A fitted model's guesses (not calculations):

Calculations on the neutral point defect Va(Be) in BeSn₂Rh₄Ni₂ (I4/mmm) (Be-rich) with ML-r2SCAN yield a variation of the total magnetic moment of 0.77 μB. With ML-r²SCAN+rVV10 with HSE06 band edges, we obtain for the point defect Co(In) in CdIn₂Te₃Rh₂Se₄ (P2₁2₁2₁) (in the growth that favours it most) (remark: further charges may be stable) an E_f(q = -1, E_F = E_VBM) of 1.40 eV. Calculations on RaPH (R3m) with ML-r²SCAN+rVV10 yield a lattice vibrational free energy at 600 K of -93 meV per atom. With ML-r2SCAN, we obtain for Zn₂CdCaSe₄ (I4̄2m) a maximum thin-film energy harvesting figure of merit of 1.83 GPa.